# Output of a DFT surrogate (not calculations)

Calculations on the (2 0 -1) intermetallic Ca₃Mg₇In₄ surface in C2/m with ML-GGA-PBEsol yield a surface energy of 0.74 J/m².

With an ML model of a dielectric-dependent hybrid + spin-orbit coupling, we obtain for β-In0.25Ga1.75O3/β-YScO3 on β-Al0.5In0.25Ga1.25O3(−201) (remark: this method failed a lab check) an electron barrier from the first layer into the second of 2.13 eV.

Calculations on a film of ZrTe₃ on GaN(000-1) with ML-r²SCAN yield an interface energy of 1.10 J/m².

With ML-HSE, we obtain for tellurium disulfide in Cm an estimated band gap of 1.82 eV.

With ML-r2SCAN with HSE06's shift, we obtain for glassy Te₃₉Se₃₄Sn₂₇ (remark: a learned potential made the glass; this method failed a lab check) an estimated Tauc gap of 0.57 eV.

With ML-r2SCAN+rVV10, we obtain for the (0001) InNaSiSe₄ surface in P3 a surface energy of 0.28 J/m².

Calculations on the CaBi₂O₄ bilayer with ML-r2SCAN+rVV10 (remark: this method failed a lab check) yield a work of separation of 0.364 J/m².

Calculations on the Ge₀.₅₆₂₅Si₀.₄₃₇₅/In₀.₁₈₇₅Ga₀.₈₁₂₅As₀.₉₃₇₅Sb₀.₀₆₂₅ interface on a (001) Al₀.₅Ga₀.₅As substrate with ML-HSE06 + spin-orbit coupling (remark: this method failed a lab check) yield a hole barrier from the first layer into the second of 0.07 eV.